Output of a DFT surrogate for materials that may not exist.

With ML-DFT (r2SCAN), we obtain for Zr<sub>4</sub>Zn<sub>3</sub>Ru (#123) an estimated band gap of 0.00 eV. With ML-r2SCAN with HSE06's shift, we obtain for amorphous Ta69Co12B10Mg9 oxide (remark: a learned potential made the glass; this method failed a lab check) an estimated Tauc gap of 4.62 eV.